Surrogate-model predictions

Compound	Symmetry	System	Theory	Remark	Result
monoclinic ZrO2	P21/c	nearest-neighbour pair of one Cu atom in place of a host Zr atom and the K interstitial	surrogate HSE06	shallow levels aren't counted	-1/-2 level, VBM-referenced 2.74 eV
c-In2O3	-	nearest-neighbour pair of Co at an interstitial site and Be substituting for In	ML-estimated HSE06	shallow levels aren't counted	+2/+1 level relative to the VBM 1.27 eV